According to an ML model of the study of adsorption in HSE06+D4 (starting from r²SCAN's structures), the (001) surface of CaLa3 (P4/mmm) has an adsorption energy of sulfur from HSE06 with the D4 dispersion correction of -3.87 eV.

At the ML-RPBE level, the (100) surface of ZrGeO4 (I41/amd) shows a DFT (RPBE) adsorption energy for H* of 0.82 eV.

According to ML-r²SCAN, NdNb12Ga3Sb12IrOs4(12-3) (P1, No. 1) has an energy of adsorption of OH (r²SCAN meta-GGA) of -1.57 eV.

According to ML-RPBE, intermetallic TiCuGa2(101) (P4/nmm, No. 129) has a DFT (RPBE) adsorption energy for N* of -0.93 eV.

At the ML model of the study of adsorption in HSE06+D4 (starting from r²SCAN's structures) level, the (110) surface of Ni6Sb5Ge6 (Amm2) shows an E_ads of CO (HSE06+D4) of -1.28 eV.

At the ML-RPBE level, intermetallic ScMg2Pt9(110) (P4/mmm, No. 123) shows a DFT (RPBE) adsorption energy for C* of 1.86 eV.

At the ML-r²SCAN level, the (107) face of niobium gold silicide Nb3Au4Si4 (Immm, No. 71) shows an energy of adsorption of H2O (r²SCAN meta-GGA) of -0.77 eV.

At the ML-RPBE level, the (100) surface of ZrN (Fm-3m) shows a DFT (RPBE) adsorption energy for O* of -0.87 eV.

At the ML model of the study of adsorption in HSE06 (starting from r²SCAN+rVV10's structures) level, C13H9Cu2IN4(012) (P2_1/m, No. 11) shows an O adsorption energy (HSE06) of 2.02 eV.

At the ML-RPBE level, the (001) surface of SrCaSi (Pnma) shows a DFT (RPBE) adsorption energy for H* of -0.22 eV.

According to ML-RPBE, RuTe2Sn(100) (P4_2/mnm, No. 136) has a DFT (RPBE) adsorption energy for S* of 0.04 eV.

According to ML-BEEF-vdW, on RPBE's structures, the (102) face of iron palladium nitride Fe21Pd7N6 (P4_2/mcm, No. 132) has a ΔE_ads of H* (DFT, BEEF-vdW) of -0.52 eV.

According to ML-BEEF-vdW, on RPBE's structures, OsSbTe(100) (P2_1/c, No. 14) has a ΔE_CO* (BEEF-vdW) of -1.96 eV.

At the ML model of the study of adsorption in HSE06+D4 (starting from r²SCAN+rVV10's structures) level, the (001) surface of Ti2Rh7Cu (C2/m) shows an E_ads of CO (HSE06+D4) of -2.00 eV.

At the ML-RPBE level, VNF(001) (P4/mmm, No. 123) shows a DFT (RPBE) adsorption energy for N* of 1.96 eV.

At the ML-RPBE level, the (0001) surface of Ga2AlO (P63/mmc) shows a DFT (RPBE) adsorption energy for H* of 0.00 eV.